Surrogate-model predictions

## cubic BAs (F-43m), interstitial Li next to interstitial O
surrogate HSE06 results
association energy for neutral pair from neutral constituents (positive means attraction): 0.47 eV

## HfZrO4 (Pc), Na on Zr's site next to interstitial H, an ordered alloy
ML-predicted HSE06 results
remark: shallow levels aren't counted
double donor level (2+/+) above E_v: 0.51 eV

## HfSiO4 (I41/amd), S on O's site next to interstitial Cu
estimated HSE06 results
association energy for Fermi energy at the valence band edge (positive means attraction): -2.76 eV

## Ge-I, F_{i}–F_{Ge} complex
ML-predicted HSE06 results
association energy for Fermi energy at mid-gap (positive means attraction): 2.08 eV

## monoclinic ZrO2 (P21/c, No. 14), N_{i}–Nb_{Zr} complex
surrogate HSE06 results
remark: shallow levels aren't counted
transition level (2+/0) above E_v: 2.28 eV

## SiO2 (P3221, No. 154), C diffusing interstitially, α-quartz, 4+ charge state
estimated r2SCAN results
migration barrier: 1.63 eV

## Ga2O3 (C2/m, No. 12), vanadium diffusing interstitially, β-phase, 5+ charge state
ML-predicted r2SCAN results
migration barrier: 1.1 eV

## β-Si3N4 (P63/m), Nb on Si's site next to a vacancy of N
ML-estimated HSE06 results
association energy for Nb_{Si} (q = -1) + Va_{N} (q = -1) → (Nb_{Si}-Va_{N}) (q = -2) (positive means attraction): 2.96 eV

## cuprite (Cu2O), Na_{i}–Sn_{Cu} complex
estimated HSE06 results
association energy for neutral pair from neutral constituents (positive means attraction): 0.94 eV

## cubic diamond (C), C_{i}–Au_{C} complex
ML-predicted HSE06 results
association energy for Au_{C} (q = 0) + C_{i} (q = +1) → (Au_{C}-C_{i}) (q = +1) (positive means attraction): 5.39 eV

## theta-Al2O3 (C2/m), Si on Al's site next to interstitial Cr
ML-HSE06 results
remark: shallow levels aren't counted
double donor level (2+/+) above E_v: 4.02 eV

## SnO (P4/nmm), Co migration by the interstitial mechanism, tetragonal, charge 0
ML-r2SCAN results
migration barrier: 0.5 eV

## 2H-WSe2 (P63/mmc), Ba on W's site next to interstitial C
estimated HSE06 results
remark: shallow levels aren't counted
donor level (+/0) above E_v: 0.23 eV

## zinc-blende GaAs, N_{i}–Si_{As} complex
ML-estimated HSE06 results
association energy for Si_{As} (q = -1) + N_{i} (q = -1) → (Si_{As}-N_{i}) (q = -2) (positive means attraction): -0.12 eV

## InGaZnO4 (P2/m), F on O's site next to Re on Zn's site, an ordered alloy
ML-predicted HSE06 results
remark: shallow levels aren't counted
transition level (4+/3+) below E_c: 1.71 eV

## La2O3 (P-3m1, No. 164), Se diffusing interstitially, hexagonal, 2+ charge state
ML-r2SCAN results
migration barrier: 1.29 eV

## zinc-blende ZnS, Na_{Zn}–Ag_{Zn} complex
estimated HSE06 results
association energy for Fermi energy at the valence band edge (positive means attraction): 0.52 eV

## ZB InP, K_{i}–P_{In} complex
ML-HSE06 results
remark: shallow levels aren't counted
triple donor level (3+/2+) above E_v: 0.53 eV

## 4H-SiC, P_{Si}–Ni_{Si} complex
ML-HSE06 results
association energy for Ni_{Si} (q = 0) + P_{Si} (q = +1) → (Ni_{Si}-P_{Si}) (q = +1) (positive means attraction): 0.07 eV

## bixbyite In2O3, Si_{In}–S_{O} complex
ML-HSE06 results
remark: shallow levels aren't counted
transition level (5+/3+) above E_v: 0.81 eV

## YOF (R-3m, No. 166), diffusion of Y-site Li via Y vacancies, rhombohedral, 5- charge state
ML-predicted HSE06 results
migration barrier: 2.45 eV

## zinc-blende GaSb (F-43m), Ga on Sb's site next to W on Ga's site
ML-estimated HSE06 results
association energy for Fermi energy at the valence band edge (positive means attraction): 0.77 eV

## 2H-WS2, Va_{W}–La_{W} complex
surrogate HSE06 results
remark: shallow levels aren't counted
donor level (+/0) above E_v: 0.19 eV

## MoS2 (P63/mmc, No. 194), P diffusing interstitially, bulk 2H, 1- charge state
estimated r2SCAN results
migration barrier: 0.98 eV